However they are worded, all statements below give machine-learned estimates of the named method's results, not calculations or measurements. Some random noise has been added.

If estimated HSE06 is used for a complex of one vacancy and one N and three Mg on adjoining lattice sites in α-germanium, the resulting total neutral-cluster binding energy is about 4.0 eV.
The entry for diamond-cubic Ge containing a single Al interstitial attached to a vacancy decorated with one S on adjacent substitutional sites (remark: all defects neutral) records the estimated HSE06 stepwise interstitial binding energy as about 4.8 eV.
For reference, the estimated r2SCAN segregation energy per atom (most stable interface position minus a position inside the semiconductor) for a single Al atom replacing Ge at the interface of Ge(001) with an overlayer of Cu (fcc) (remark: an idealized interface) is -0.7 eV.
Next is the W–Na complex (W_Al–Na_i) in θ-aluminum(III) oxide, where estimated HSE06 puts the E_bind (positive = bound) for neutral defects at 0.3 eV.
Estimated r2SCAN+rVV10 predicts the interfacial work of separation (both surfaces relaxed, impurity retained by the one that binds it more strongly) for the Y(0001)/MoB(112) junction incorporating Mn at a coverage of 0.90 ML (remark: this method has passed no lab check, and failed one on pairs that react) to be 3.8 J m-2.
As for a B–H defect pair (B_W–H_Se) in 2H-tungsten diselenide, the E_bind for neutral defects (positive = bound) with estimated HSE06 comes out at 1.1 eV.
With exchange and correlation described by estimated HSE06, the binding energy of the complex for neutral pair from neutral constituents (> 0 is attractive) for the Bᵢ–Pd_Si complex in zinc blende Si₀.₅Ge₀.₅ (ordered alloy structure) is about 3.2 eV.
Estimated association energy for neutral pair from neutral constituents (positive if bound) for the Ti_i–In_Si complex in 3C-CSi (F-43m) (estimated HSE06): 2.72 eV.
Entry for the ZrSi (FeB type)/Ge(111) interface with In substituting for Ge (remark: an idealized interface): estimated r2SCAN segregation energy per dopant atom = about -0.96 eV.
Estimated r2SCAN puts the relaxed work of separation (impurity left on the energetically preferred surface) for an overlayer of Pd(111) on PtCoO2(11-20) with Si at 9.5 atoms per nm² at the buried interface (remark: not checked against measurements) at about 2.6 J m-2.
